Properties predicted by machine learning for possibly hypothetical materials

compound; theory; remark; result
magnesium antimonide (0001)/hexagonal cadmium selenide (10-10) interface; ML-r2SCAN+rVV10 with HSE06 band edges; -; valence band discontinuity ΔEv (positive if higher in Mg3Sb2) 1.43 eV
Fm-3m Li2Te(110) on P63/mmc MoSe2(0001), fit 2; ML-r2SCAN+rVV10 with HSE06 band edges; -; valence band discontinuity ΔEv (positive if higher in Li2Te) 0.03 eV
barium hydride chloride (001)/RbYS2(10-14) interface; ML-r2SCAN+rVV10 with HSE06 band edges; -; valence band discontinuity ΔEv (positive if higher in BaHCl) -0.64 eV
hafnium silicate (100)/magnesium metagermanate (11-1) interface; ML-r2SCAN+rVV10 with HSE06 band edges; -; valence band discontinuity ΔEv (positive if higher in HfSiO4) -0.70 eV
P21/m TiS3(10-1) on Pnma GeS(001), fit 3; ML-r2SCAN+rVV10 with HSE06 band edges; -; valence band discontinuity ΔEv (positive if higher in TiS3) -0.20 eV
Pmc21 AlInN2(110) [wurtzite (10-10)] on P63mc CdBr2(0001) [4H polytype]; ML-r2SCAN+rVV10 with HSE06 band edges; -; valence band discontinuity ΔEv (positive if higher in AlInN2) 2.26 eV
titanium dioxide (100) (P4_2/mnm)/scandium(III) selenide (001) interface; ML-r2SCAN+rVV10 with HSE06 band edges; -; valence band discontinuity ΔEv (positive if higher in TiO2) -2.65 eV
sodium iodide (100)/strontium disulfide (001) interface; ML-r2SCAN+rVV10 with HSE06 band edges; -; valence band discontinuity ΔEv (positive if higher in NaI) -0.35 eV
RbNdS2(10-11)/AlGaN2(010) [wurtzite (10-10)] interface; ML-r2SCAN+rVV10 with HSE06 band edges; 4f levels left out; valence band discontinuity ΔEv (positive if higher in RbNdS2) 0.35 eV
sodium chloride (100)/AgLaOS(001) interface, lattice match 2; ML-r2SCAN+rVV10 with HSE06 band edges; -; valence band discontinuity ΔEv (positive if higher in NaCl) -3.35 eV
P-3m1 HfSe2(0001) on Pnma Na2S5(110); ML-r2SCAN+rVV10 with HSE06 band edges; -; valence band discontinuity ΔEv (positive if higher in HfSe2) -0.23 eV
indium phosphate (001)/copper indium diselenide (110) interface; ML-r2SCAN+rVV10 with HSE06 band edges; -; valence band discontinuity ΔEv (positive if higher in InPO4) -1.90 eV
hexagonal cadmium selenide (11-20)/Ca5P3O12F(10-11) interface; ML-r2SCAN+rVV10 with HSE06 band edges; -; valence band discontinuity ΔEv (positive if higher in CdSe) 2.22 eV
antimony selenide (100)/barium disilicate (100) interface; ML-r2SCAN+rVV10 with HSE06 band edges; -; valence band discontinuity ΔEv (positive if higher in Sb2Se3) 1.21 eV
magnesium tungstate (010)/potassium aurate (001) interface; ML-r2SCAN+rVV10 with HSE06 band edges; -; valence band discontinuity ΔEv (positive if higher in MgWO4) -3.59 eV
barium metasilicate (001)/yttrium phosphate (100) interface; ML-r2SCAN+rVV10 with HSE06 band edges; -; valence band discontinuity ΔEv (positive if higher in BaSiO3) 0.58 eV
strontium oxide (100)/zinc-blende boron nitride (110) interface; ML-r2SCAN+rVV10 with HSE06 band edges; -; valence band discontinuity ΔEv (positive if higher in SrO) 0.76 eV
R-3m SmSI(0001) on Fm-3m K2SnCl6(110); ML-r2SCAN+rVV10 with HSE06 band edges; 4f levels left out; valence band discontinuity ΔEv (positive if higher in SmSI) 1.81 eV
sodium fluoride (100)/aluminum arsenate (01-12) interface, lattice match 3; ML-r2SCAN+rVV10 with HSE06 band edges; -; valence band discontinuity ΔEv (positive if higher in NaF) -0.61 eV
cadmium bromide (0001) [4H polytype]/cubic gallium nitride (111)A interface; ML-r2SCAN+rVV10 with HSE06 band edges; -; valence band discontinuity ΔEv (positive if higher in CdBr2) -0.73 eV
Pm-3m SrTiO3(110) on I-42m Cu2HgSiTe4(001); ML-r2SCAN+rVV10 with HSE06 band edges; -; valence band discontinuity ΔEv (positive if higher in SrTiO3) -2.71 eV
silicon diselenide (010)/praseodymium bromide (10-10) interface; ML-r2SCAN+rVV10 with HSE06 band edges; 4f levels left out; valence band discontinuity ΔEv (positive if higher in SiSe2) 1.41 eV
triclinic HZO(101) [baddeleyite (-101)]/CdZnTe2(100) [zincblende (110)] interface, lattice match 3; ML-r2SCAN+rVV10 with HSE06 band edges; -; valence band discontinuity ΔEv (positive if higher in HfZrO4) -2.75 eV
zinc aluminum selenide (001)/zinc oxide (0001)A interface; ML-r2SCAN+rVV10 with HSE06 band edges; -; valence band discontinuity ΔEv (positive if higher in ZnAl2Se4) 1.15 eV